# Properties predicted by machine learning

[ML-r2SCAN] TlV2O4(IO3)3 [Ima2]: mean electron mass = 3.9 electron masses
[ML-r2SCAN+rVV10] Rb6Ba3Mg3AgP21 [P1]: mean electron mass = 1.31 electron masses
[ML-r2SCAN+rVV10] N19H15FO2 [P-1]: mean electron mass = 19.2 electron masses
[ML-r2SCAN] SmCuTeS [Pbca]: mean electron mass = 0.46 electron masses
[ML-r2SCAN] GdLu2H3O3 [Pnma]: mean electron mass = 2.18 electron masses
[ML-r2SCAN+U] Ca3Cr2O7 [I4/mmm]: mean electron mass = 9.9 electron masses
[ML-r2SCAN+rVV10] Cs5NaAgPo2Cl15 [I4/mmm]: mean electron mass = 0.61 electron masses
[ML-r2SCAN] BaSr7Ti8O24 [Pm-3m]: mean electron mass = 0.71 electron masses